Machine-learning estimates, not calculations

Zr(0001) [P6_3/mmc]/BaMg2Bi2(0001) [P-3m1] interface
functional: surrogate r²SCAN+rVV10
remark: this method failed a lab check: work of separation
ideal work of separation (W_sep): 1.66 J m-2

YGe3(010) [Cmcm]/Zr3Al3C5(0001) [P6_3/mmc] interface
functional: surrogate r²SCAN+rVV10
ideal work of separation (W_sep): 2.53 J m-2

Ti2O(0001) [P-3m1]/Ni2In3(0001) [P-3m1] interface
functional: surrogate r²SCAN+rVV10
ideal work of separation (W_sep): 3.17 J m-2

Pm-3m PdCu3(100) on Pm-3m YPt3(100)
functional: surrogate r²SCAN+rVV10
ideal work of separation (W_sep): 4.02 J m-2

TaSi2(0001) [P6_422]/Co2MnGe(111) [Fm-3m] interface
functional: surrogate r²SCAN+rVV10
ideal work of separation (W_sep): 4.73 J m-2

MgWO4(010) [P2/c]/Y2Ge2O7(001) [P4_32_12] interface
functional: surrogate r²SCAN+rVV10
ideal work of separation (W_sep): 1.36 J m-2

Pm-3n V3Sb(100) on R-3c Zr3O(10-11)
functional: surrogate r²SCAN+rVV10
ideal work of separation (W_sep): 3.48 J m-2

AgMg(110) on BeAl2O4(101) (olivine structure)
functional: surrogate r²SCAN+rVV10
remark: this method failed a lab check: a work of adhesion's change between two substrates
separation work: 1.39 J m-2